ML estimates for materials that may not exist (not first-principles results).

formula; symmetry; system; method; remark; result
Ni7Pt; Fm-3m; (110) surface; ML-DFT (r2SCAN); -; surface energy 2.37 J m⁻²
HfZr2C3; P-3m1; -; ML-PBEsol+SOC; -; electrical resistivity at 300 K 15.1 μΩ cm
SrSbAsH4O4; C2/c; (100) surface, from the bulk band edges; ML-hybrid DFT (HSE06); -; ionisation energy 5.79 eV
ScAl₇O₁₂(101̄4) surface; R3; -; ML-DFT (r2SCAN); -; surface energy 1.84 J m⁻²
amorphous SiO2/HfO2 with an oxide layer of 75% Ho and 25% Al; -; -; ML-DFT (r2SCAN); "a learned potential made the glass; this method failed a lab check; the HfO2 is largely crystalline"; ΔV_T -0.263 V
SnBr₄·5H₂O; C2/c; Sn_H center; ML-r2SCAN with HSE06 band edges; further charges may be stable; transition level ε(1+/0) measured from the VBM 2.33 eV
P-62m Pd2Si(10-10) on Cmc21 Si2N2O(110); -; -; ML-r2SCAN+rVV10 with HSE06 band edges; this method failed a lab check; Φ_Bn 4.20 eV
Sc₂TiRu₂; Cmmm; -; ML-DFT (r2SCAN); -; ΔH_f -0.57 eV atom⁻¹